Surrogate-model predictions

Q: What does ML-predicted r2SCAN give for interstitial molybdenum diffusion in CdTe [F-43m] (zinc-blende, charge +1)?
A: The migration enthalpy is 0.72 eV.

Task: estimate the ML-estimated HSE06 result for Ge on C's site next to Zn on C's site in diamond (remark: shallow levels aren't counted).
Answer: energy of the 0/-1 transition above the valence band top 3.87 eV

Q: What does estimated HSE06 give for Lu on Hf's site next to Na on Hf's site in monoclinic HfO2 [P21/c] (remark: shallow levels aren't counted)?
A: The ε(-2/-4) − E_V is 2.02 eV.

Task: estimate the ML-predicted r2SCAN result for Ge_int in charge state +2 in Sc2O3 (bixbyite).
Answer: rate-limiting migration barrier 1.65 eV

Task: estimate the surrogate HSE06 result for interstitial Cl next to interstitial H in bixbyite In2O3.
Answer: pair binding energy for a Fermi level at mid-gap -0.1 eV

Q: What does ML-estimated HSE06 give for interstitial Be next to the Ge-on-Si substitution in α-quartz SiO2 (remark: shallow levels aren't counted)?
A: The location of ε(0/-2) above the valence band edge is 7.52 eV.

Task: estimate the ML-estimated HSE06 result for C on Al's site next to Hf on Al's site in rhombohedral LaAlO3 (remark: shallow levels aren't counted).
Answer: ε(-1/-2) referenced to the valence band edge 5.24 eV

Q: What does ML-HSE06 give for the first-neighbour pair formed by the C_N substitutional defect and the Sr_Si substitutional defect in sinoite (Si2N2O) (remark: shallow levels aren't counted)?
A: The thermodynamic +3/+1 level above the valence band is 0.39 eV.

Task: estimate the surrogate HSE06 result for a complex of La replacing a Ti atom and substitutional Mo on the Ti sublattice in tetragonal SrTiO3 [I4/mcm].
Answer: energy gain upon La_Ti(0) + Mo_Ti(+2) → La_Ti–Mo_Ti(+2) -0.03 eV

Task: estimate the ML-predicted HSE06 result for an extra, interstitial copper atom paired with an extra, interstitial lithium atom in β-Ga2O3.
Answer: stabilization energy of the pair in Cu_i(+2) + Li_i(+1) → Cu_i–Li_i(+3) -0.56 eV

Q: What does ML-estimated r2SCAN give for Sr_N bound to a nearest-neighbour N vacancy in TiN (rock-salt)?
A: The migration energy is 3.33 eV.

Q: What does ML-estimated HSE06 give for substitutional Nb on the W site immediately neighbouring Be occupying one W site in 2H-WSe2 (remark: shallow levels aren't counted)?
A: The transition level above valence band (-2/-3) is 1.18 eV.